Neural-network predictions for known or invented materials

When PdHf15O32 [C2] is calculated with ML-GW (G0W0 from r²SCAN), the estimated band gap is 3.77 eV.